Estimates, from a fitted model

# ML-estimated lattice thermal conductivity [W/(m K)]; ML-estimated formation enthalpy [eV/atom]; ML-estimated volume per atom [Å³]
Ca3GaSb3: 1.3 -0.92 29
Sr5Cu2Sb6: 1.6 -0.85 31
KYTe4: 1.3 -1.06 34
AsAgS: 0.63 -0.11 22
Sb2Te0.6Se2.4: 0.8 -0.23 28
SmCuGa: 4.2 -0.52 19.7
Tl0.94Mo2.94W0.06Se3 (P6_3/m, #176): 1.9 -0.49 22
Cs0.96K1.04ZnSn2Se6: 0.60 -0.85 31
CaRu0.04Mo0.96O4: 2.5 -2.63 13.0
TiDy6O2: 4.5 -1.37 22
Ti6Ni7Si16: 10 -0.60 13.4
TiSO: 4.4 -2.31 14.9
HfRuBi (F-43m): 4.3 -0.44 21
RhSb2Te (Im-3, #204): 3.4 -0.38 25
SnIn3SbTe7 (P-3m1, #164): 0.61 -0.31 33
FeSb2S: 4.0 -0.30 20
TlB0.6C0.4S3 (P21/c): 0.72 -0.30 22
Na3Ag2As5Se10: 0.58 -0.40 25
InAs0.81Sb0.19: 10 -0.25 29
LiS: 2.0 -1.14 17.0
NaSrCd3Sb3: 0.68 -0.46 29
GaAu3S3: 1.3 -0.30 21
Na3SiP8: 2.1 -0.38 21
Mn3InCo6AsP6: 6.0 -0.50 12.9